Task: estimate the ML-r²SCAN+rVV10 result for C₂H₄Cl₂Pt (P1̄).
Answer: electron effective mass 1.86 m_0

Task: estimate the ML-DFT (r2SCAN) result for tin triphosphide on boron phosphide (001).
Answer: interfacial energy γ 0.92 J m-2

Task: estimate the ML-DFT (r2SCAN) result for Bi1 La1 O8 V2 (I4̄m2).
Answer: predicted band gap 3.24 eV

Q: What does ML-hybrid DFT (HSE06) give for Hf3 O24 Sr8 Ta4 (I4/mmm)?
A: The predicted band gap is 4.46 eV.

Q: What does ML-r²SCAN+rVV10 with HSE06 band edges give for a cerium(0001) [P6₃/mmc] contact to Cu₃VS₄(110) (remark: this method failed a lab check)?
A: The Schottky barrier Φn is 0.56 eV.

Q: What does ML-r²SCAN with hybrid band edges give for amorphous In0.9La0.1O1.5 on 4H-SiC (remark: a learned potential made the glass; this method failed a lab check)?
A: The conduction band discontinuity ΔEc (positive if higher in the insulator) is -1.85 eV.

Q: What does ML-r²SCAN+rVV10 give for melt-quenched amorphous In-Sn-Al-Ga-O (cation ratio In:Sn:Al:Ga = 35:23:22:20) (remark: a learned potential made the glass)?
A: The energy of formation is -2.11 eV/atom.

Q: What does ML-DFT (r2SCAN) give for Ba1 Ge1 Ir1(001) (P4/nmm)?
A: The electron work function is 2.33 eV.

Q: What does ML-r²SCAN+rVV10 give for Br11 Cl2 Cu1 Pa1(201) (P4)?
A: The ionization energy is 6.88 eV.

Q: What does ML-r²SCAN+rVV10 give for melt-quenched amorphous tin-selenium (44 at.% Sn and 56 at.% Se) (remark: a learned potential made the glass)?
A: The density ρ is 5.32 g cm⁻³.

Task: estimate the ML model of a dielectric-dependent hybrid+SOC result for the PbZr₀.₅Hf₀.₅O₃/Ba₀.₅Sr₀.₅Hf₀.₂₅Ti₀.₇₅O₃ heterojunction, coherently strained to (001)-oriented LaScO₃ (remark: this method failed a lab check).
Answer: conduction band discontinuity ΔEc (positive if higher in the second layer) -0.58 eV

Q: What does ML-hybrid DFT (HSE06) give for Ag2 Ge1 S2 Te1(010) (Cc) (from the bulk band edges)?
A: The ionization energy is 5.85 eV.

Task: estimate the ML-r²SCAN with HSE06's shift result for melt-quenched amorphous Te-Y-Mg-O (cation ratio Te:Y:Mg = 42:31:27) (remark: a learned potential made the glass; this method failed a lab check).
Answer: predicted Tauc gap 3.93 eV

Task: estimate the ML-HSE06+D3 result for S4SrBi2 (I41/amd).
Answer: predicted band gap 1.60 eV

Q: What does ML-DFT (r2SCAN) give for N2 Pt1 Zr3 (P6₃/mmc)?
A: The predicted band gap is 0.00 eV.

Q: What does ML-hybrid DFT (HSE06) give for lithium on the zinc site (LiZn) in wurtzite-stannite copper zinc silicon selenide (remark: further charges may be stable)?
A: The (0/-1) defect level above the top of the valence band is 0.07 eV.

Q: What does ML-hybrid DFT (HSE06) give for Ca6 O1 Te5 (C2/m)?
A: The predicted band gap is 2.39 eV.

Task: estimate the ML-r²SCAN+rVV10 result for amorphous Sb31Nb31S28Se10 (remark: a learned potential made the glass).
Answer: energy of formation -0.48 eV/atom

Q: What does ML-DFT (r2SCAN) give for amorphous cobalt-lanthanum (87 at.% Co and 13 at.% La) (remark: a learned potential made the glass)?
A: The density ρ is 8.13 g cm⁻³.

Q: What does ML-r²SCAN+rVV10 give for Al2 O5 Sb1 (P1)?
A: The formation energy is -2.63 eV/atom.

Task: estimate the ML-r²SCAN+U result for Hg1 O12 Ti6 (P1̄).
Answer: predicted band gap 1.34 eV

Task: estimate the ML-r²SCAN+rVV10 result for a film of palladium monotelluride (101̄0) on hafnium monosilicide (210), fit 3 (remark: this method failed a lab check).
Answer: ideal work of separation (W_sep) 1.66 J m-2

Task: estimate the ML-hybrid DFT (HSE06) result for the (100) surface of HgGaAlS4 (I-4) (from the bulk band edges).
Answer: ionization energy 7.75 eV

Q: What does ML-DFT (r2SCAN) give for Co1 Ni4 Zr1 (F4̄3m)?
A: The predicted band gap is 0.00 eV.

Task: estimate the ML-DFT (r2SCAN) result for As2 Np3 O24 P4 Ra3 (P2₁) (remark: without LO-TO splitting).
Answer: highest Γ-point phonon frequency 1135 cm⁻¹

Q: What does ML-r²SCAN+rVV10 give for Ca10 In12 P6 Rb15(011̄5) (R3m)?
A: The electron work function is 2.29 eV.

Q: What does ML-DFT (r2SCAN) give for Fe1 Si1 Ta1 (Pnma)?
A: The average linear thermal expansivity at room temperature is 6.9 ppm/°C.

Q: What does ML-r²SCAN+U give for Ba2 F1 O3 Ti1 (P4/nmm)?
A: The electron effective mass is 1.34 m_0.

Task: estimate the ML-DFT (r2SCAN) result for melt-quenched amorphous Zn₄₅.₈Al₅.₇O₃₆.₉N₁₁.₆ (remark: a learned potential made the glass).
Answer: static relative permittivity εr 12.5

Q: What does ML-r²SCAN with hybrid band edges give for Sc₀.₆La₀.₄O₁.₅/Si₃Ge (remark: a learned potential made the glass; this method failed a lab check)?
A: The conduction band discontinuity ΔEc (positive if higher in the insulator) is 2.04 eV.

Task: estimate the ML-r²SCAN+rVV10 result for melt-quenched amorphous Nb-Ta-Zr-O (cation ratio Nb:Ta:Zr = 63:24:13) (remark: a learned potential made the glass).
Answer: density ρ 5.12 g cm⁻³

Q: What does ML-r²SCAN+rVV10 give for Pb1 S1 Se3 Sr3 (Pm3̄m)?
A: The bulk modulus B is 49.2 GPa.